Estimated by a model fitted to DFT

According to ML-predicted HSE06, lutetium substituting for hafnium beside a carbon atom occupying a hafnium site in Hf0.5Zr0.5O2 in hafnia's polar orthorhombic form, with Hf and Zr in alternate (001) planes has a binding energy for E_F pinned at mid-gap of 0.37 eV.
At the estimated HSE06 level, a complex of a single Zr atom replacing Zn and Ge at a site normally held by Zn at nearest-neighbour separation in crystalline InGaZnO4, with Ga and Zn ordered in rows shows a binding energy (positive if they attract) (Fermi level at mid-gap) of -1.08 eV.